According to ML-DFT-r2SCAN, the diamond (110)–Ta$_2$Co interface has a specific interface energy γ$_i$ of 3.53 J m-2.

At the ML-DFT-r2SCAN level, the AlGaAs$_2$ (001)–AuGa$_2$ interface shows a specific interface energy γ$_i$ of 0.74 J m-2.

According to ML-DFT-r2SCAN, ZrGe on β-Ga2O3(010) has a specific interface energy γ$_i$ of -0.91 J m-2.

At the ML-DFT-r2SCAN level, the Si (110)–Ti$_4$P$_3$ interface, with segregated S shows a specific interface energy γ$_i$ of 0.69 J m-2.

At the ML-DFT-r2SCAN level, the H-terminated diamond (001)–HfNi$_2$Si$_2$ interface shows a specific interface energy γ$_i$ of 2.13 J m-2.

At the ML-DFT-r2SCAN level, Au3Cu on AlGaN2(10-10) shows a specific interface energy γ$_i$ of 1.71 J m-2.

At the ML-DFT-r2SCAN level, the Si (001)–TiGa$_3$ interface, with segregated Al shows a specific interface energy γ$_i$ of 1.07 J m-2.

At the ML-DFT-r2SCAN level, the ZnO (10$\bar{1}$0)–Hf$_5$Ge$_3$ interface shows a specific interface energy γ$_i$ of -1.97 J m-2.

According to ML-DFT-r2SCAN, the AlGaN$_2$ (0001)–Ca$_5$Sb$_3$ interface has a specific interface energy γ$_i$ of 1.13 J m-2.

At the ML-DFT-r2SCAN level, the 6H-SiC (0001)–Pt$_2$Te$_3$ interface shows a specific interface energy γ$_i$ of 0.87 J m-2.

According to ML-DFT-r2SCAN, MnB on InGaAs2(001) has a specific interface energy γ$_i$ of 2.53 J m-2.

According to ML-DFT-r2SCAN, the Cd$_2$SeTe (110)–Nb$_3$Ga interface has a specific interface energy γ$_i$ of 0.67 J m-2.

According to ML-DFT-r2SCAN, Sc3Si5 on CdS(0001) has a specific interface energy γ$_i$ of -1.08 J m-2.

At the ML-DFT-r2SCAN level, YSi on ZnS(001) shows a specific interface energy γ$_i$ of -1.17 J m-2.

According to ML-DFT-r2SCAN, the ZnO (10$\bar{1}$0)–Co$_2$Si interface has a specific interface energy γ$_i$ of 1.74 J m-2.

According to ML-DFT-r2SCAN, the SiGe (110)–Sc$_3$Si$_5$ interface has a specific interface energy γ$_i$ of 0.67 J m-2.